Rough figures, taken from calculations and perturbed at random.

Method: approximate HSE06; property: segregation energy from bulk In₀.₂₅Ga₀.₇₅N; structure: substitutional As on the N site at the In₀.₂₅Ga₀.₇₅N/GaN(0001) interface (sheet concentration of 2.85×10¹⁴ atoms/cm²); value: about -0.1 eV.
In this work, the segregation energy relative to bulk germanium for the Si₀.₅Ge₀.₅/Ge(001) heterojunction with an interfacial Ge or Si atom replaced by Se (sheet concentration of 1.55×10¹⁴ atoms/cm²) (remark: the alloy is an ordered stand-in) at the approximate HSE06 level is about -0.19 eV.
The approximate r2SCAN number for the segregation energy from bulk Si₀.₅Ge₀.₅ of Br as an interstitial at the interface of Si0.5Ge0.5 on Si(111) (1.95×10¹⁴ per cm²) (remark: another sort of site lies lower; the alloy is an ordered stand-in) is about 0.03 eV.
According to approximate r2SCAN, the segregation energy from bulk GaAs for substitutional S on the As site at the Al₀.₅Ga₀.₅As/GaAs(001) interface (sheet concentration of 0.78×10¹⁴ atoms/cm²) equals -0.19 eV.
Result for the Si₀.₅Ge₀.₅/Ge(001) heterojunction with an interfacial Ge or Si atom replaced by Be (sheet concentration of 0.78×10¹⁴ atoms/cm²) (remark: the alloy is an ordered stand-in), approximate r2SCAN level, segregation energy relative to bulk germanium: 0.1 eV.
For Si₀.₅Ge₀.₅ on (111) Si with P substitution for either Ge or Si at the interface (sheet concentration of 1.95×10¹⁴ atoms/cm²) (remark: the alloy is an ordered stand-in), the segregation energy relative to bulk silicon expected from approximate r2SCAN is -0.06 eV.
Note that the approximate HSE06 segregation energy relative to bulk germanium for the Na interstitial at the interface between the Ge layer and the underlying Si₀.₂₅Ge₀.₇₅(001) (sheet concentration of 1.59×10¹⁴ atoms/cm²) (remark: the alloy is an ordered stand-in) is -0.02 eV.
What does approximate r2SCAN give for the segregation energy from bulk In₀.₅Ga₀.₅P of the In₀.₅Al₀.₅P/In₀.₅Ga₀.₅P(001) heterojunction with an interfacial Cu interstitial (sheet concentration of 1.55×10¹⁴ atoms/cm²)? -0.16 eV.
In the approximate HSE06 description of substitutional Te on the As site at the Al₀.₂₅Ga₀.₇₅As/GaAs(001) interface (sheet concentration of 1.56×10¹⁴ atoms/cm²), the segregation energy from bulk GaAs is -0.05 eV.
The entry for Be in place of Ge or Si at the interface of Ge on Si(001) (1.69×10¹⁴ per cm²) records the approximate r2SCAN segregation energy relative to bulk germanium as 0.24 eV.
When the In₀.₂₅Ga₀.₇₅N/GaN(0001) heterojunction with an interfacial H interstitial (sheet concentration of 2.85×10¹⁴ atoms/cm²) is treated with approximate r2SCAN, the segregation energy from bulk In₀.₂₅Ga₀.₇₅N is about -0.05 eV.
Note on the F interstitial at the interface between the Si layer and the underlying Si₀.₇₅Ge₀.₂₅(001) (sheet concentration of 1.66×10¹⁴ atoms/cm²) (remark: the alloy is an ordered stand-in): segregation energy relative to bulk silicon with approximate HSE06 is 0.02 eV.
